GeS3Si (C2/m, no. 12) by ML-r2SCAN+rVV10 (remark: without LO-TO splitting) -> maximum zone-center phonon frequency (no LO-TO splitting) 568 1/cm
CuNiOs3Si11 (P3, no. 143) by ML-r²SCAN (remark: without LO-TO splitting) -> maximum zone-center phonon frequency (no LO-TO splitting) 463 1/cm
Cd5Cs4Cu2S8 (Pban, no. 50) by ML-r²SCAN (remark: without LO-TO splitting) -> maximum zone-center phonon frequency (no LO-TO splitting) 360 1/cm
CoNbO4 (C2/m, no. 12) by ML-r2SCAN+U (remark: without LO-TO splitting) -> maximum zone-center phonon frequency (no LO-TO splitting) 913 1/cm
CaLa3O16Sb5Sc2 (Pmmm, no. 47) by ML-r²SCAN (remark: without LO-TO splitting) -> maximum zone-center phonon frequency (no LO-TO splitting) 756 1/cm
Sr3LaGe4O12 (Im-3m) by ML-r²SCAN (remark: without LO-TO splitting) -> maximum zone-center phonon frequency (no LO-TO splitting) 703 1/cm
ordered GaSb0.5As0.5 (Pnn2, no. 34) by ML-r2SCAN+rVV10 (remark: without LO-TO splitting) -> maximum zone-center phonon frequency (no LO-TO splitting) 255 1/cm
Bi3S7Ta3 (P-3m1, no. 164) by ML-r2SCAN+rVV10 (remark: without LO-TO splitting) -> maximum zone-center phonon frequency (no LO-TO splitting) 405 1/cm
Hf2InN (P63/mmc, no. 194) by ML-r²SCAN (remark: without LO-TO splitting) -> maximum zone-center phonon frequency (no LO-TO splitting) 522 1/cm
Al8Ba2La3Rh4 (Pc, no. 7) by ML-r²SCAN (remark: without LO-TO splitting) -> maximum zone-center phonon frequency (no LO-TO splitting) 345 1/cm
BeF13K3Rb3Ta (P-1, no. 2) by ML-r²SCAN (remark: without LO-TO splitting) -> maximum zone-center phonon frequency (no LO-TO splitting) 783 1/cm
Ca4Cd3GeSe8 (P1, no. 1) by ML-r²SCAN (remark: without LO-TO splitting) -> maximum zone-center phonon frequency (no LO-TO splitting) 229 1/cm
Mo2O8RhTl (P-3m1, no. 164) by ML-r²SCAN (remark: without LO-TO splitting) -> maximum zone-center phonon frequency (no LO-TO splitting) 972 1/cm
Ca3O4Zn (R-3c, no. 167) by ML-r²SCAN (remark: without LO-TO splitting) -> maximum zone-center phonon frequency (no LO-TO splitting) 551 1/cm
Ge3MoO6 (Pmn21, no. 31) by ML-r2SCAN+rVV10 (remark: without LO-TO splitting) -> maximum zone-center phonon frequency (no LO-TO splitting) 844 1/cm
AgBiO6Sr2 (P21/c, no. 14) by ML-r²SCAN (remark: without LO-TO splitting) -> maximum zone-center phonon frequency (no LO-TO splitting) 622 1/cm
Cs2NiSb2 (Cmcm, no. 63) by ML-r2SCAN+rVV10 (remark: without LO-TO splitting) -> maximum zone-center phonon frequency (no LO-TO splitting) 254 1/cm
C13H13AgN2O2S (P-1, no. 2) by ML-r²SCAN (remark: without LO-TO splitting) -> maximum zone-center phonon frequency (no LO-TO splitting) 3297 1/cm
CsPa3O2N4 (C2/m) by ML-r2SCAN+rVV10 (remark: without LO-TO splitting) -> maximum zone-center phonon frequency (no LO-TO splitting) 749 1/cm
Lu2MgO4 (Pnma, no. 62) by ML-r2SCANh (remark: without LO-TO splitting) -> maximum zone-center phonon frequency (no LO-TO splitting) 760 1/cm
Ca2Cu2O8SmTa (P3, no. 143) by ML-r²SCAN (remark: without LO-TO splitting) -> maximum zone-center phonon frequency (no LO-TO splitting) 782 1/cm
F5LaRh3S3 (P-6, no. 174) by ML-r²SCAN (remark: without LO-TO splitting) -> maximum zone-center phonon frequency (no LO-TO splitting) 473 1/cm
As3O14SbSn3 (I-42m, no. 121) by ML-r²SCAN (remark: without LO-TO splitting) -> maximum zone-center phonon frequency (no LO-TO splitting) 882 1/cm
CuInS3Zr (Pnma, no. 62) by ML-r²SCAN (remark: without LO-TO splitting) -> maximum zone-center phonon frequency (no LO-TO splitting) 339 1/cm
As3GeRb5 (Pnma, no. 62) by ML-r2SCAN+rVV10 (remark: without LO-TO splitting) -> maximum zone-center phonon frequency (no LO-TO splitting) 303 1/cm
AgInO2 (silver indium oxide) (C2/m, no. 12) by ML-r²SCAN (remark: without LO-TO splitting) -> maximum zone-center phonon frequency (no LO-TO splitting) 616 1/cm
La2MnO6Ti (Cmcm, no. 63) by ML-r²SCAN (remark: without LO-TO splitting) -> maximum zone-center phonon frequency (no LO-TO splitting) 716 1/cm
Ba6S5Se (C2/m, no. 12) by ML-r²SCAN (remark: without LO-TO splitting) -> maximum zone-center phonon frequency (no LO-TO splitting) 210 1/cm
ordered Sn0.5Si0.5 (F-43m, no. 216) by ML-HSEsol (remark: without LO-TO splitting) -> maximum zone-center phonon frequency (no LO-TO splitting) 370 1/cm
CaGa4Se7 (Pc) by ML-r2SCAN+rVV10 (remark: without LO-TO splitting) -> maximum zone-center phonon frequency (no LO-TO splitting) 298 1/cm
Cs2Sc2US6 (C2/m) by ML-r2SCAN+rVV10 (remark: without LO-TO splitting) -> maximum zone-center phonon frequency (no LO-TO splitting) 333 1/cm
ordered Cs0.5Na0.5Br (Cmcm, no. 63) by ML-r2SCAN+rVV10 (remark: without LO-TO splitting) -> maximum zone-center phonon frequency (no LO-TO splitting) 192 1/cm